Formula & Symmetry & Case & Method & Lattice thermal conductivity in 100 nm grains [W/(m K)] \\
\hline
Hf$_{4}$MgUAl$_{2}$O$_{15}$ & P1, triclinic & at 300 K & ML-DFT-r2SCAN & 2.85 \\
Ag$_{2}$ZnSiTe$_{2}$S$_{2}$ & C2/m, monoclinic & at 300 K & ML-DFT-r2SCAN & 0.52 \\
K$_{3}$Na$_{3}$Y$_{4}$Sc$_{2}$S$_{12}$ & P2$_{1}$2$_{1}$2$_{1}$, orthorhombic & at 300 K & ML-r²SCAN+rVV10 & 1.47 \\
PrVO$_{3}$ & P2$_{1}$/c, monoclinic & at 300 K & ML-r²SCAN+U & 3.73 \\
PtSe3I & Pmna & at 300 K & ML-r²SCAN+rVV10 & 1.61 \\
ThS$_{2}$ & P-3m1, trigonal & at 300 K & ML-r²SCAN+rVV10 & 4.9 \\
Ba2SrH6 & Pnma & at 300 K & ML-DFT-r2SCAN & 2.54 \\
Ba$_{2}$LaTaO$_{6}$ & I4/m, tetragonal & at 300 K & ML-DFT-r2SCAN & 1.25 \\
SiSnC$_{2}$ & P1, triclinic & at 300 K & ML-DFT-r2SCAN & 13.8 \\
AgTlAl$_{4}$S$_{8}$ & R3m, rhombohedral & at 300 K & ML-DFT-r2SCAN & 1.70 \\
RaFe$_{2}$(Nb$_{2}$O$_{7}$)$_{2}$ & P-1, triclinic & at 300 K & ML-r²SCAN+U & 1.55 \\
Y$_{2}$Cr$_{2}$GeP$_{2}$PbO$_{12}$ & P-1, triclinic & at 300 K & ML-r²SCAN+U & 1.36 \\
AlSiO3(OH) & P21/c & at 300 K & ML-DFT-r2SCAN & 12.0 \\
CsNaTiNiBr$_{6}$ & P-1, triclinic & at 300 K & ML-r²SCAN+U+rVV10 & 0.48 \\
BaSrZnTe$_{3}$As$_{3}$ & P-1, triclinic & at 300 K & ML-DFT-r2SCAN & 0.58 \\
topaz (Al$_{2}$SiO$_{4}$F$_{2}$) & - & at 300 K & ML-DFT-r2SCAN & 13.5 \\
LuMg$_{4}$ScNb$_{2}$N$_{8}$ & P-1, triclinic & at 300 K & ML-DFT-r2SCAN & 4.8 \\
TeAu2SiSe4 & I222, No. 23 & 300 K & ML-r²SCAN+rVV10 & 0.73 \\
MnScO$_{3}$ & P6$_{3}$cm, hexagonal & at 300 K & ML-r²SCAN+U & 5.9 \\
CaGa2S4 & Cccm & at 300 K & ML-DFT-r2SCAN & 2.26 \\
MgI$_{2}$ & P-62m, hexagonal & at 300 K & ML-r²SCAN+rVV10 & 1.34 \\
Tl4Se3ICl3 & C2/c & at 300 K & ML-r²SCAN+rVV10 & 0.366 \\
Ca$_{4}$PtO$_{6}$ & R-3c, rhombohedral & at 300 K & ML-DFT-r2SCAN & 3.16 \\
AgGa(SeO$_{4}$)$_{2}$ & C2/m, monoclinic & at 300 K & ML-r²SCAN+U & 1.22 \\